Machine-learning estimates, not calculations

| Crystal | Theory | Remark | Separation work [J/m^2] |
|---|---|---|---|
| C2/c Cu6Sn5(100) on an Im-3m Na(110) substrate | ML-predicted r²SCAN+rVV10 | - | 1.24 |
| I4/m Nb5Te4(100) on a Pnma GeSe(001) substrate | ML-predicted r²SCAN+rVV10 | this method failed a lab check: work of separation | 0.29 |